Surrogate-model predictions

## Nb₅B₆ (010) with a HfC (100) overlayer
ML-r2SCAN+rVV10 results
work of separation: 5.53 J m⁻²

## K₂Pt (111) with a cubic LaAlO₃ (110) overlayer
ML-r2SCAN+rVV10 results
work of separation: 0.44 J m⁻²

## I4/mmm In(101) on Fm-3m Rb2SnCl6(111)
ML-r2SCAN+rVV10 results
remark: this method failed a lab check: work of separation
work of separation: 0.22 J m⁻²

## Ti₂AlN (0001) with a Ti₅Si₃ (101̄0) overlayer
ML-r2SCAN+rVV10 results
work of separation: 4.68 J m⁻²

## P4/mmm FePt(101) on R-3c GaF3(10-14)
ML-r2SCAN+rVV10 results
remark: this method failed a lab check: work of separation
work of separation: 1.04 J m⁻²

## V (100) with a V₂GaC (101̄0) overlayer
ML-r2SCAN+rVV10 results
work of separation: 2.95 J m⁻²

## film of NiAl (110) on Nb₂O₅ (110) (B-type pentoxide type)
ML-r2SCAN+rVV10 results
remark: this method failed a lab check: a work of adhesion's change between two substrates
work of separation: 0.95 J m⁻²

## MgBe₂N₂ (0001) with a TlInS₂ (0001) overlayer
ML-r2SCAN+rVV10 results
work of separation: 0.22 J m⁻²

## Rh(001) on LaScO3(010) (orthorhombic perovskite structure)
ML-r2SCAN+rVV10 results
remark: this method failed a lab check: a work of adhesion's change between two substrates
work of separation: 1.69 J m⁻²

## BeSiN₂ (010) with a V₂B₃ (010) overlayer
ML-r2SCAN+rVV10 results
remark: this method failed a lab check: work of separation
work of separation: 2.76 J m⁻²

## tetragonal GeO₂ (110) with a NbO (110) overlayer
ML-r2SCAN+rVV10 results
remark: this method failed a lab check: work of separation
work of separation: 1.94 J m⁻²

## I4/mmm TiGa3(112) on P63/mmc Re(10-11)
ML-r2SCAN+rVV10 results
work of separation: 4.87 J m⁻²

## AlTi₄N₃ (0001) with a NbIr₃ (111) overlayer
ML-r2SCAN+rVV10 results
work of separation: 5.85 J m⁻²

## P21/m ZrTe3(001) on Fm-3m PbS(100)
ML-r2SCAN+rVV10 results
remark: this method failed a lab check: work of separation
work of separation: 0.34 J m⁻²

## Ba₂MgWO₆ (111) with a Ti₃Al (0001) overlayer
ML-r2SCAN+rVV10 results
remark: this method failed a lab check: work of separation
work of separation: 1.76 J m⁻²

## Na(110) on Ta2C(01−11) (anti-CdI2 structure)
ML-r2SCAN+rVV10 results
remark: this method has passed no lab check, and failed one on pairs that react
work of separation: 1.28 J m⁻²

## Cu₆Sn₅ (100) with a Tc (0001) overlayer
ML-r2SCAN+rVV10 results
work of separation: 3.12 J m⁻²

## CdTe (110) with a Zn (0001) overlayer
ML-r2SCAN+rVV10 results
remark: this method failed a lab check: work of separation
work of separation: 0.44 J m⁻²

## I4/mmm XeF2(101) on Pcca BiGaO3(001)
ML-r2SCAN+rVV10 results
work of separation: 0.49 J m⁻²

## Cmc21 MoP2(021) on R-3m Y2C(0001)
ML-r2SCAN+rVV10 results
work of separation: 2.62 J m⁻²

## NbRu (101) with a Ta₂Si (112) overlayer
ML-r2SCAN+rVV10 results
work of separation: 4.48 J m⁻²

## TiSi₂ (021) (Cmcm) with a NiTe₂ (0001) overlayer
ML-r2SCAN+rVV10 results
work of separation: 1 J m⁻²

## P4/mmm CoPt(001) on Cmcm BaPdS2(010)
ML-r2SCAN+rVV10 results
remark: this method failed a lab check: work of separation
work of separation: 2.01 J m⁻²

## Pm-3m ZrRu(110) on P63/mmc Ti(10-10)
ML-r2SCAN+rVV10 results
work of separation: 4.18 J m⁻²

## film of Ir (001) on YB₂ (101̄1) (aluminium diboride type)
ML-r2SCAN+rVV10 results
remark: this method has passed no lab check, and failed one on pairs that react
work of separation: 4.47 J m⁻²

## Ti (0001) with a TiTc (111) overlayer
ML-r2SCAN+rVV10 results
work of separation: 5.22 J m⁻²

## FePt (100) with a ZrTe (101̄1) overlayer
ML-r2SCAN+rVV10 results
work of separation: 3.51 J m⁻²

## CoGa (110) with a Ca (110) overlayer
ML-r2SCAN+rVV10 results
work of separation: 2.01 J m⁻²

## NaCl (100) with a Zn₃P₂ (001) overlayer
ML-r2SCAN+rVV10 results
work of separation: 0.46 J m⁻²

## Fm-3m Al(110) on P42/nmc ZrO2(001)
ML-r2SCAN+rVV10 results
remark: this method failed a lab check: work of separation
work of separation: 1.12 J m⁻²

## P63/mmc Mg(0001) on P21/c MoO2(100)
ML-r2SCAN+rVV10 results
work of separation: 1.88 J m⁻²

## HfGeO₄ (112) with a Ti₂N (110) overlayer
ML-r2SCAN+rVV10 results
remark: this method failed a lab check: work of separation
work of separation: 3.61 J m⁻²